Rough figures, taken from calculations and perturbed at random

At the approximate r²SCAN level, Si migration by the interstitial mechanism in TiO2 (P42/mnm) (rutile, charge +4) shows a migration barrier (along [0 0 1]) of 0.35 eV.
According to approximate r²SCAN, B migration by the interstitial mechanism in CdTe (F-43m) (zinc-blende, charge +3) has a migration barrier (in all three dimensions) of 0.87 eV.